ML-r2SCAN+rVV10 gives Fm-3m BaTe(100) on Pnma Sr3SiO(001) (remark: this method failed a lab check) an interfacial work of separation of 0.6 J/m².